README: all listed values are machine-learned estimates of what the stated method would give and should not be cited as calculations or measurements. Some random noise has been added.

With ML-r2SCAN, the separation energy per unit area (after relaxation, impurity kept on the side that minimizes the energy) for B-ended aluminium diboride-type NbB2(0001) covered first with 1.0e15 Zr atoms per square centimetre and then with CuAu(101) (remark: not checked against measurements) is about 3.2 J/m².
The ML-HSE06 prediction for the neutral complex binding energy of substitutional Pd paired with the Be_Si substitutional defect at nearest-neighbour distance in silicon is 1.2 eV.
At the ML-HSE06 level, the binding energy (neutral pair relative to its separate neutral parts, positive if bound) for the Ca_B substitutional defect next to a single N vacancy in bulk hexagonal BN is 5.9 eV.
Going by ML-HSE06, the incremental binding energy (separate cluster and interstitial minus the combined complex, all neutral) for a cluster of one Se substituted next to a vacancy in Ge (Fd-3m) with a single Al interstitial attached should be about 4.5 eV.
The interface segregation energy obtained with ML-r2SCAN for a single Mo interstitial where Pb meets Si(111) (remark: an idealized interface) is -0.7 eV.
With ML-r2SCAN, the impurity-modified work of separation for polar orthorhombic hafnia-type ZrO2(210) covered first with 12.1 atoms/nm² of Si and then with Mo(110) (remark: not checked against measurements) is 0.8 J/m².
Based on ML-HSE06, the interstitial trapping energy (energy before capture minus energy after, neutral charge states throughout) for the complex formed when Mo at an interstitial site joins a complex of one vacancy and two C on adjoining lattice sites in Si (Fd-3m) is estimated at 4.0 eV.
